# Values estimated by a neural network for possibly hypothetical materials (not first-principles results)

| Crystal | Symmetry | Functional | Result |
|---|---|---|---|
| W3PdSi3 | Cmcm | ML-r²SCAN | smallest intraband plasma frequency 2.45 eV |
| Pb3HfO8 | P2/c | ML-HSE | predicted band gap including spin-orbit coupling 1.75 eV |